# Output of a DFT surrogate for real and hypothetical materials (not first-principles results)

ML-r2SCAN meta-GGA run on Pt2BiTe (P-6m2, No. 187) finished: ΔEf = -0.26 eV atom⁻¹
ML-r2SCAN meta-GGA run on Co2Ag3HgPd16Pt2 (P4/mmm) finished: ΔEf = -0.04 eV atom⁻¹
ML-r2SCAN+rVV10 run on C8H6ClN3O2S4 (P-1, No. 2) finished: ΔEf = -0.05 eV atom⁻¹
ML-r2SCAN meta-GGA run on Al3Si4P3 (R3m) finished: ΔEf = -0.35 eV atom⁻¹
ML-r2SCAN meta-GGA run on SrScNi6B4 (Fm-3m) finished: ΔEf = -0.37 eV atom⁻¹
ML-r2SCAN meta-GGA run on FeRh2In2 (P21/m) finished: ΔEf = -0.30 eV atom⁻¹
ML-r2SCAN+U+rVV10 run on Mg2IrMoMn2O14 (P-31c, No. 163) finished: ΔEf = -1.64 eV atom⁻¹
ML-r2SCAN+U+rVV10 run on CuFeSm2O5 (P-6m2) finished: ΔEf = -2.71 eV atom⁻¹
ML-r2SCAN meta-GGA run on MgN9As2 (P4/mmm, No. 123) finished: ΔEf = 0.21 eV atom⁻¹
ML-r2SCAN meta-GGA run on Ba2Zn3CaSn4 (P-4m2) finished: ΔEf = -0.54 eV atom⁻¹
ML-r2SCAN meta-GGA run on Fe4MoGe5Sb5 (Cmmm, No. 65) finished: ΔEf = 0.10 eV atom⁻¹
ML-HSEsol run on ordered CuIn0.5Ga0.5Te2 (I-4, No. 82) finished: ΔEf = -0.38 eV atom⁻¹
ML-r2SCAN+rVV10 run on Ge10H5BrF6O3S (P-1, No. 2) finished: ΔEf = -1.10 eV atom⁻¹
ML-r2SCAN meta-GGA run on BaHfAgGe2 (I-4m2, No. 119) finished: ΔEf = -0.48 eV atom⁻¹
ML-r2SCAN meta-GGA run on CoAuSe2 (P6_3/mmc, No. 194) finished: ΔEf = -0.25 eV atom⁻¹
ML-r2SCAN meta-GGA run on LaWB4 (Pbam) finished: ΔEf = -0.48 eV atom⁻¹